These calculated values have been blurred a little, so none is exact

| Compound | Symmetry | System | Method | Result |
|---|---|---|---|---|
| zinc-blende gallium arsenide | #216 | diffusion of the P_As-V_As complex, 1+ charge state | approximate DFT-HSE06 | three-dimensional migration energy 2.35 eV |
| orthorhombic yttrium fluoride | #62 | interstitial S diffusion, 2+ charge state | approximate DFT-r2SCAN | energy barrier for migration along [0 1 0] 1.08 eV |